Estimated by a model fitted to DFT

With ML-r2SCAN+rVV10, we obtain for HfSi2 (010) on a Zr3GeO8 (101) substrate (remark: this method failed a lab check: work of separation) an ideal work of separation (W_sep) of 2.2 J m-2.
Calculations on LuS (100) on a FePd (001) substrate with ML-r2SCAN+rVV10 yield an ideal work of separation (W_sep) of 2.7 J m-2.